Predictions of a model fitted to DFT for real and hypothetical materials.

an ML model of the study of adsorption in HSE06+D4 (starting from r2SCAN's structures) run on Ga9Hf2Mg in P4/mmm, (103) face finished: HSE06-D4 E_ad of O = -0.89 eV
ML-RPBE run on Pb3SbS4 in Pm-3m, (110) face finished: energy of oxygen adsorption with the revised Perdew–Burke–Ernzerhof (RPBE) functional = 1.17 eV
ML-RPBE run on LaGe6 in C2/m, (201) face finished: energy of oxygen adsorption with the revised Perdew–Burke–Ernzerhof (RPBE) functional = -0.48 eV
an ML model of the study of adsorption in HSE06 (starting from r2SCAN's structures) run on TiCo4Ge2P6 in P3m1, (11-20) surface finished: HSE06 adsorption energy of H = -0.59 eV
ML-RPBE run on ZnNi in R-3m, (0001) face finished: *CO adsorption energy ΔE from RPBE = -1.32 eV
ML-RPBE run on Cu6Ta3Si2C2S3 in P42/m, (121) face finished: energy of hydrogen adsorption with the revised Perdew–Burke–Ernzerhof (RPBE) functional = -0.30 eV
ML-RPBE run on CuZnAuSiO2S2 in P21, (100) surface finished: energy of hydrogen adsorption with the revised Perdew–Burke–Ernzerhof (RPBE) functional = 0.49 eV
ML-BEEF-vdW, on RPBE's structures run on Hg2Zr2Hf2C3 in R-3m, (0001) face finished: O adsorption energy (BEEF-vdW) = 1.45 eV